Values estimated by a neural network for materials that may not exist (not first-principles results)

W3Al4 (I4/mmm) was studied in ML-r2SCAN, where its sunlight absorbed by an opaque piece equals 49.9 %.